Estimates, from a fitted model

compound | ML-estimated highest Γ-point phonon frequency [cm⁻¹]
Yb2VAsO8 is 940
Co(IO3)3 is 850
HKMoP2O9 is 1900
Sr2YbTaO6 is 790
Na6Si2S7 is 560
Mg1.87Fe0.13SiO4 is 970
Rb0.08Ag0.92GaS2 is 380
Pnnm FeBi2 is 160
LaPSe4 is 440
Ca0.94Zn0.06IrO3 is 680
AlVO3 is 740
ZnGa6O10 is 760
Sm4FeH6BrO10 is 2300
LiBr0.5Cl0.5 is 220
AgIn2O3I is 640
Ca2LiIO6 is 740